## Y2MnAu7 in P-4m2
ML-r2SCAN results
cohesive energy with spin-orbit coupling: 4.21 eV/atom

## Sc2Pt4GaAl in Amm2
ML-r2SCAN results
cohesive energy with spin-orbit coupling: 5.52 eV/atom

## MgAg4Sn in Cmmm
ML-r2SCAN results
cohesive energy with spin-orbit coupling: 2.79 eV/atom

## O6PdZn5 in P2/m
ML-r2SCAN results
cohesive energy with spin-orbit coupling: 3.75 eV/atom

## Pr2Lu4Sc3Bi3B12O36 in P1
ML-r2SCAN results
cohesive energy with spin-orbit coupling: 6.57 eV/atom

## Np5Te8 in P4/mmm
ML-r2SCAN+rVV10 results
cohesive energy with spin-orbit coupling: 4.30 eV/atom

## LaYRhAl4Si2 in P1
ML-r2SCAN results
cohesive energy with spin-orbit coupling: 4.83 eV/atom

## trinickel phosphide in Fm-3m
ML-r2SCAN results
cohesive energy with spin-orbit coupling: 4.64 eV/atom

## Hf2CN in P4/mmm
ML-r2SCAN results
cohesive energy with spin-orbit coupling: 7.61 eV/atom

## HfRhPd2 in P4/mmm
ML-r2SCAN results
cohesive energy with spin-orbit coupling: 5.73 eV/atom

## CuTaAg in P4/nmm
ML-r2SCAN results
cohesive energy with spin-orbit coupling: 4.68 eV/atom

## KBa3POTe in I4mm
ML-r2SCAN results
cohesive energy with spin-orbit coupling: 3.97 eV/atom